Task: estimate the ML-r²SCAN result for Hf3C2Tl (space group P6_3/mmc).
Answer: compression modulus 159 GPa

Task: estimate the ML-r²SCAN result for Ba2CuO2F2 (space group I4/mmm).
Answer: compression modulus 84 GPa